Within ML-r²SCAN, KThF5 in C2/c is found to have a m<sub>e</sub>* of 21.6 m_0.
I<sub>3</sub>LiRbTl in P2<sub>1</sub>/m was studied in ML-r²SCAN+rVV10, where its m<sub>e</sub>* equals 0.74 m_0.
Within ML-r²SCAN, RbNaLa2O4 in Cmcm is found to have a m<sub>e</sub>* of 0.80 m_0.
Within ML-r²SCAN+U, Y2VO5 in P212121 is found to have a m<sub>e</sub>* of 8.1 m_0.
Er<sub>2</sub>LaO<sub>12</sub>Se<sub>2</sub>Y in Cc was studied in ML-r²SCAN+rVV10, where its m<sub>e</sub>* equals 0.80 m_0.
Within ML-r²SCAN, Ga<sub>3</sub>La<sub>3</sub>LuO<sub>12</sub>Y in Ia-3d is found to have a m<sub>e</sub>* of 0.45 m_0.
La3NdHf3TiSb4O20 in P-1 was studied in ML-r²SCAN, where its m<sub>e</sub>* equals 4.0 m_0.
CdLaOTe in P4/nmm was studied in ML-r²SCAN, where its m<sub>e</sub>* equals 0.86 m_0.
Gd2Dy3Ag5Se5O5 in P2/m was studied in ML-r²SCAN, where its m<sub>e</sub>* equals 0.31 m_0.
Within ML-r²SCAN, AsRhSb in P2<sub>1</sub>/c is found to have a m<sub>e</sub>* of 0.57 m_0.
HgS<sub>3</sub>Te in P2<sub>1</sub>/c was studied in ML-r²SCAN, where its m<sub>e</sub>* equals 0.77 m_0.
Cu<sub>6</sub>NaRbSe<sub>4</sub> in P2<sub>1</sub>/c was studied in ML-r²SCAN+rVV10, where its m<sub>e</sub>* equals 0.237 m_0.
CsRbGeSeS2 in P-1 was studied in ML-r²SCAN+rVV10, where its m<sub>e</sub>* equals 1.47 m_0.
Within ML-HSE06 with spin-orbit coupling where it matters, over all directions, Ag<sub>4</sub>As<sub>5</sub>Li<sub>6</sub>Mg<sub>10</sub>P<sub>15</sub> in C2 is found to have a m<sub>e</sub>* of 0.47 m_0.
Within ML-r²SCAN, BeBiO<sub>5</sub>Ta in P2<sub>1</sub>/c is found to have a m<sub>e</sub>* of 1.33 m_0.
Within ML-r²SCAN+U, CaNi<sub>2</sub>O<sub>5</sub> in P-1 is found to have a m<sub>e</sub>* of 2.41 m_0.